Surrogate-model predictions

## C2/c LuNbO4(010) on Fd-3m Si(111)
estimated r2SCAN+rVV10 results
work of separation W_sep: 1.2 J/m^2

## LaRu₂ (100)/ErMg (100)
estimated r2SCAN+rVV10 results
work of separation W_sep: 3.4 J/m^2

## scandium dodecaboride (110)/Zr₂Se (100)
estimated r2SCAN+rVV10 results
work of separation W_sep: 2.6 J/m^2

## Fm-3m Al(111) on Pm-3m Ti3AlN(100)
estimated r2SCAN+rVV10 results
work of separation W_sep: 2.5 J/m^2